Surrogate-model predictions

Migration of the carbon interstitial in α-quartz SiO₂ (P3₂21) (q = -2) was studied in ML-estimated r2SCAN meta-GGA, where its migration barrier equals 1.99 eV.

Within ML-estimated r2SCAN meta-GGA, vacancy-assisted diffusion of substitutional selenium on fluorine sites in orthorhombic YF₃ (Pnma) (q = 0) is found to have a migration barrier of 1.44 eV.

Vanadium migration by the vacancy mechanism in Ge (Fd-3m) (diamond-cubic, on Ge's site, paired with a vacancy of Ge, charge 0) was studied in ML-predicted r2SCAN meta-GGA, where its migration barrier equals 1.05 eV.

Within ML-r2SCAN meta-GGA, migration of the indium interstitial in rhombohedral TaLiO₃ (R3c) (q = +3) is found to have a migration barrier of 2.37 eV.

Within surrogate r2SCAN meta-GGA, vacancy-assisted diffusion of substitutional nitrogen on silicon sites in Si (q = -2) is found to have a migration barrier of 2.11 eV.

Vacancy-assisted diffusion of substitutional strontium on nitrogen sites in TiN was studied in ML-predicted r2SCAN meta-GGA, where its migration barrier equals 3.52 eV.

Si migration by the interstitial mechanism in SnO (P4/nmm) (tetragonal, charge +4) was studied in ML-HSE06 hybrid DFT, where its migration barrier equals 1.44 eV.

Migration of the nitrogen interstitial in 4H-SiC (P6₃mc) (q = +2) was studied in ML-HSE06 hybrid DFT, where its migration barrier equals 2.23 eV.

Within estimated HSE06 hybrid DFT, migration of the bismuth interstitial in cuprite Cu₂O (Pn-3m) (q = +1) is found to have a migration barrier of 0.56 eV.

Within ML-predicted r2SCAN meta-GGA, migration of the tungsten interstitial in CdTe (q = +2) is found to have a migration barrier of 1.08 eV.

Vacancy-assisted diffusion of substitutional hydrogen on silicon sites in C54 TiSi₂ (Fddd) was studied in ML-r2SCAN meta-GGA, where its migration barrier equals 0.8 eV.

Within ML-estimated r2SCAN meta-GGA, migration of the tantalum interstitial in anatase TiO₂ (I4₁/amd) (q = +5) is found to have a migration barrier of 2.36 eV.

Within estimated r2SCAN meta-GGA, migration of the gold interstitial in zircon-type HfSiO₄ (I4₁/amd) (q = +2) is found to have a migration barrier of 0.52 eV.

Within ML-r2SCAN meta-GGA, migration of the indium interstitial in zircon-type ZrSiO₄ (I4₁/amd) (q = +3) is found to have a migration barrier of 0.36 eV.

W migration by the interstitial mechanism in GaAs (F-43m) (zinc-blende, charge 0) was studied in ML-predicted HSE06 hybrid DFT, where its migration barrier equals 1.3 eV.

Within estimated r2SCAN meta-GGA, migration of the rhenium interstitial in hexagonal BN (P6₃/mmc) (q = 0) is found to have a migration barrier of 0.52 eV.

Within estimated r2SCAN meta-GGA, migration of the tungsten interstitial in tetragonal ZrO₂ (P4₂/nmc) (q = +2) is found to have a migration barrier of 2.23 eV.

Within surrogate r2SCAN meta-GGA, migration of the hydrogen interstitial in rhombohedral AlLaO₃ (R-3c) (q = +1) is found to have a migration barrier of 0.51 eV.

Within ML-estimated HSE06 hybrid DFT, migration of the titanium interstitial in AlN (q = +3) is found to have a migration barrier of 1.97 eV.

Vacancy-assisted diffusion of substitutional niobium on zinc sites in ZnTe (q = -1) was studied in surrogate r2SCAN meta-GGA, where its migration barrier equals 1.54 eV.

Within ML-estimated HSE06 hybrid DFT, migration of the ruthenium interstitial in ordered zinc-blende GaInAs₂ (P-4m2) (q = +3) is found to have a migration barrier of 1.06 eV.

Within surrogate r2SCAN meta-GGA, As migration by the interstitial mechanism in ZnSe (F-43m) (zinc-blende, charge +3) is found to have a migration barrier of 0.98 eV.

Within surrogate r2SCAN meta-GGA, vacancy-assisted diffusion of substitutional tungsten on aluminum sites in AlAs (q = -2) is found to have a migration barrier of 2.25 eV.

Migration of the zinc interstitial in diamond-cubic C (Fd-3m) (q = +2) was studied in surrogate r2SCAN meta-GGA, where its migration barrier equals 1.17 eV.

Migration of the ruthenium interstitial in ordered zinc-blende SiGe (F-43m) (q = +1) was studied in estimated r2SCAN meta-GGA, where its migration barrier equals 0.99 eV.

Within ML-estimated r2SCAN meta-GGA, migration of the bromine interstitial in rutile SnO₂ (P4₂/mnm) (q = -1) is found to have a migration barrier of 0.34 eV.

Within surrogate r2SCAN meta-GGA, Ti migration by the interstitial mechanism in WSe2 (P63/mmc) (bulk 2H, charge 0) is found to have a migration barrier of 1.36 eV.

Within ML-predicted HSE06 hybrid DFT, migration of the fluorine interstitial in ZnO (q = +1) is found to have a migration barrier of 1.69 eV.

Migration of the tantalum interstitial in ordered crystalline ZnGaInO₄ (P2/m) (q = +1) was studied in ML-estimated HSE06 hybrid DFT, where its migration barrier equals 0.97 eV.

Vacancy-assisted diffusion of substitutional manganese on magnesium sites in MgO (q = 0) was studied in ML-predicted r2SCAN meta-GGA, where its migration barrier equals 2.65 eV.

Vacancy-assisted diffusion of substitutional calcium on gallium sites in GaP (q = -4) was studied in estimated r2SCAN meta-GGA, where its migration barrier equals 2.18 eV.

Vacancy-assisted diffusion of substitutional silicon on nitrogen sites in WC-type TaN (P-6m2) was studied in surrogate r2SCAN meta-GGA, where its migration barrier equals 5.24 eV.